Throughout this document, values are a machine-learned model's estimates of what the named functional would produce, not calculations or measurements. Some random noise has been added.

Using surrogate r2SCAN, we find that the relaxed adhesion energy (work per area to split the interface, minimized over which surface keeps the impurity) for the interface between Ir(111) and Sr-ended SrHfO3(010) (orthorhombic perovskite structure) containing F at a coverage of 0.20 ML (remark: not checked against measurements) is 0.7 J/m2.
In the case of the Pt(001)-on-SiO2(111) (α-cristobalite structure) interface carrying a sheet density of 1.9e14 S atoms per cm² (remark: not checked against measurements), the relaxed work of separation (cost per unit area of detaching the film, with the impurity on the more favourable face) from surrogate r2SCAN is about 0.3 J/m2.
Density functional theory with surrogate HSE06 puts the binding energy (energy released when two neutral defects form a neutral pair) for Mg at a site normally held by Si and Cu at a site normally held by Ge on neighbouring sites in SiGe, ordered as zinc blende (the real alloy is random) at about 1.44 eV.
Modelling the Ga-on-Ge substitution directly beside Cl occupying one Ge site in germanium with surrogate HSE06, one finds that the defect binding energy (pair and separate parts all uncharged, positive means bound) is 1.1 eV.
For reference, the surrogate HSE06 defect-pair binding energy for a pair of adjacent defects in 3C-SiC comprising the Be_Si substitutional defect and O occupying one C site (remark: all defects neutral) is 4.1 eV.
Evaluating the relaxed separation work (lower of the values for leaving the impurity on the film or on the substrate) for a layer of Bi(0001) on a substrate of SiO2(110) (rutile structure) with B at a coverage of 1.86 ML sandwiched between them (remark: not checked against measurements) with surrogate r2SCAN gives about 0.1 J/m².
System: a defect pair in germanium with substitutional Mn on the Ge site next to the O-on-Ge substitution (remark: all defects neutral); functional: surrogate HSE06; pair binding energy: about 1.95 eV.
